Please note that all values here are machine-learned estimates of the indicated method's results, not actual calculations or measurements. Some random noise has been added.

Within the surrogate r2SCAN approximation, the work of separation for Ni(111) on N-ended ε-TaN-type TaN(11-21) with 14.3 atoms of C per square nanometre between them (remark: not checked against measurements) takes the value 2.13 J/m2.
Note that the surrogate r2SCAN+rVV10 relaxed adhesion energy (work per area to split the interface, minimized over which surface keeps the impurity) for the Sn(100)/LiNbO3(11-20) (lithium niobate structure) boundary decorated with 2.4 S atoms per square nanometre (remark: this method failed a lab check: a work of adhesion's change between two substrates) is about 0.6 J/m2.
What does surrogate r2SCAN give for the relaxed work of separation of Al3Sc(111) on Zr-ended aluminium diboride-type ZrB2(0001) with an amount of B equivalent to 0.88 ML where the two meet (remark: not checked against measurements)? 3.4 J/m².
Here the film-substrate work of separation (including relaxation, with the impurity remaining on the surface where it is more stable) for Na(110) on B-ended rhombohedral MoB2-type MoB2(0001) with 9.9 atoms of B per square nanometre where the two meet (remark: not checked against measurements) is given by surrogate r2SCAN as 1.5 J/m².
Note that the surrogate r2SCAN+rVV10 film-substrate work of separation (including relaxation, with the impurity remaining on the surface where it is more stable) for the Sb(0001)/B-ended aluminium diboride-type ZrB2(0001) interface with Cl at a coverage of 1.29 ML (remark: this method has passed no lab check, and failed one on pairs that react) is 0.56 J/m².
Turning to an overlayer of Cr(110) on N-ended tungsten carbide-type TaN(0001) with 4.0e14 atoms/cm² of N at the buried interface (remark: this method has passed no lab check, and failed one on pairs that react), the surrogate r2SCAN+rVV10 interfacial work of separation amounts to 3.3 J/m².
The relaxed work of adhesion obtained with surrogate r2SCAN+rVV10 for the Au(111)/WO3(001) (monoclinic tungsten trioxide structure) junction incorporating F at 1.8 atoms per nm² (remark: this method failed a lab check: a work of adhesion's change between two substrates) is 0.6 J/m².
Based on surrogate r2SCAN+rVV10, the relaxed separation work for BaO-ended cubic perovskite-type BaTiO3(001) coated with Pd(001), with Ti at a coverage of 1/2 ML at the boundary (remark: this method failed a lab check: a work of adhesion's change between two substrates) is estimated at about 1.61 J/m².
Using surrogate r2SCAN, we find that the relaxed separation energy per unit area for the Sn(100)-on-Li2O(111) (antifluorite structure) interface carrying 12.8 atoms of S per square nanometre (remark: not checked against measurements) is 0.1 J/m2.
Note that the surrogate r2SCAN+rVV10 separation energy per unit area (after relaxation, impurity kept on the side that minimizes the energy) for an overlayer of TiN(001) on LaAlO3(11-20) (rhombohedral perovskite structure) with 8.7 atoms of S per square nanometre at the buried interface (remark: this method failed a lab check: a work of adhesion's change between two substrates) is 0.5 J/m².
Turning to the Cu(111)/Co2Si-type Ni2Si(210) boundary decorated with N at a coverage of 0.36 ML (remark: not checked against measurements), the surrogate r2SCAN film-substrate work of separation (including relaxation, with the impurity remaining on the surface where it is more stable) amounts to 2.3 J/m2.
Method: surrogate r2SCAN+rVV10; property: interfacial work of separation (both surfaces relaxed, impurity retained by the one that binds it more strongly); structure: Sc(0001) on In2O3(110) (bixbyite structure) with F impurities at 1.2e15 cm⁻² between them (remark: this method failed a lab check: a work of adhesion's change between two substrates); value: 4.80 J/m².
Applied to an interface holding S at 7.3 atoms per nm² between TiN(001) and V2C(110) (ζ-Fe2N structure) (remark: this method has passed no lab check, and failed one on pairs that react), surrogate r2SCAN+rVV10 gives the relaxed separation energy per unit area as about 1.2 J/m2.
Property: relaxed interfacial work of separation; system: Pb(111) deposited over B at a dose of 4.0e14 cm^-2 on Nb-ended NbB2(0001) (aluminium diboride structure) (remark: this method has passed no lab check, and failed one on pairs that react); surrogate r2SCAN+rVV10 value: 2.8 J/m².
